Machine-learning estimates, not calculations

Within surrogate HSE06, a complex of As replacing an O atom and Ti at a Hf site in monoclinic HfO2 is found to have a binding energy (positive if they attract) (As_O(-1) + Ti_Hf(-2) → As_O–Ti_Hf(-3)) of -0.13 eV.

Within ML-HSE06, a lithium atom occupying an indium site next to tantalum at an indium site in bixbyite In2O3 (Ia-3) is found to have a binding energy (Fermi level at mid-gap) of 1.85 eV.

One F atom in an interstitial position paired with Ta occupying one Ti site at nearest-neighbour distance in anatase (TiO2) was studied in estimated HSE06, where its binding energy in the neutral charge state equals 2.58 eV.

One Hf atom in place of a host Al atom next to the As_N substitutional defect in wurtzite AlN was studied in ML-estimated HSE06, where its binding energy for As_N(+1) + Hf_Al(+1) → As_N–Hf_Al(+2) equals -0.45 eV.

Within ML-predicted HSE06, a complex of a vacant Cu site and a F_i interstitial in Cu2O (Pn-3m) is found to have a binding energy (positive if they attract) (v_Cu(-1) + F_i(-1) → v_Cu–F_i(-2)) of 0 eV.

Within ML-HSE06, Al at a site normally held by Ga as a nearest neighbour of the Cl_i defect in wurtzite GaN (P63mc) is found to have a neutral-state association energy of 0.29 eV.

Within ML-predicted HSE06, the Nb_Si-Li_i pair in zircon, ZrSiO4 is found to have a binding energy (positive if they attract) (between neutral defects) of 1.52 eV.

Ag occupying one Al site with F substituting for O as its nearest neighbour in theta-Al2O3 was studied in ML-HSE06, where its Fermi-level-dependent binding energy at mid-gap equals 1.95 eV.

The nearest-neighbour configuration of the I_As substitutional defect and interstitial O in zinc-blende GaAs was studied in ML-estimated HSE06, where its complex binding energy, I_As(0) + O_i(0) → I_As–O_i(0) equals 0.18 eV.

Interstitial Ni beside Sr on the Si site in sinoite (Si2N2O) was studied in ML-HSE06, where its binding energy of the +2 complex equals 0.94 eV.

A nearest-neighbor pair of interstitial O and an extra, interstitial Mn atom in C-type Sc2O3 was studied in surrogate HSE06, where its binding energy (attraction positive) for Mn_i(-1) + O_i(-2) → Mn_i–O_i(-3) equals -0.14 eV.

Within ML-HSE06, C on Si's site next to Lu on Si's site in beta-Si3N4 (P63/m) is found to have a binding energy (positive if they attract) (C_Si(0) + Lu_Si(-1) → C_Si–Lu_Si(-1)) of 0.9 eV.

A single Hf atom replacing Ge in the first coordination shell of a single Sr atom replacing Ge in rutile GeO2 was studied in ML-predicted HSE06, where its energy lowering upon pairing, Hf_Ge(0) + Sr_Ge(-1) → Hf_Ge–Sr_Ge(-1) equals 0.27 eV.

The nearest-neighbour pair of a single La atom replacing Zr and Sr occupying one Zr site in HfZrO4 (Pc) (an ordered alloy) was studied in ML-estimated HSE06, where its binding energy of the pair in charge state +1 equals 0.26 eV.

C on N's site next to In on B's site in cubic BN was studied in ML-predicted HSE06, where its binding energy, neutral complex from neutral partners equals 0.68 eV.

Within estimated HSE06, a nearest-neighbor pair of N in place of one Se atom and K at a Zn site in zinc-blende ZnSe (F-43m) is found to have a binding energy (positive if they attract) (K_Zn(+1) + N_Se(-1) → K_Zn–N_Se(0)) of 1.09 eV.

Within estimated HSE06, In on the Zr sublattice immediately neighbouring the Si-on-Zr substitution in monoclinic ZrO2 is found to have a binding energy of the complex formed via In_Zr(-1) + Si_Zr(+1) → In_Zr–Si_Zr(0) of 0.6 eV.

Within estimated HSE06, Se occupying one Si site as a nearest neighbour of one La atom in place of a host Si atom in 4H-SiC is found to have a neutral-state association energy of 1.98 eV.

Substitutional Si on the Te site immediately neighbouring an empty Zn lattice site in zinc-blende ZnTe was studied in ML-estimated HSE06, where its binding energy evaluated at the conduction band's bottom equals -1.78 eV.

The Be_Si-Pt_Si pair in Si-I was studied in estimated HSE06, where its energy released by the reaction Be_Si(-2) + Pt_Si(+1) → Be_Si–Pt_Si(-1) equals 1.23 eV.

A S_O substitution beside substitutional Al on the Zn sublattice in B4 ZnO was studied in ML-predicted HSE06, where its association energy for Al_Zn(+1) + S_O(0) → Al_Zn–S_O(+1) equals -0.33 eV.

A nearest-neighbor pair of a La_W substitution and substitutional aluminum on the tungsten sublattice in bulk 2H-WS2 was studied in ML-HSE06, where its equilibrium binding energy at the conduction band's bottom equals -1.09 eV.

Within surrogate HSE06, Al on Sn's site next to Y on Sn's site in rutile SnO2 is found to have a binding energy of the complex formed via Al_Sn(0) + Y_Sn(0) → Al_Sn–Y_Sn(0) of 0.95 eV.

One Ca atom in place of a host Si atom and Re substituting for Si on neighbouring sites in α-quartz SiO2 was studied in estimated HSE06, where its binding energy (positive if they attract) (Ca_Si(-1) + Re_Si(+1) → Ca_Si–Re_Si(0)) equals 2.63 eV.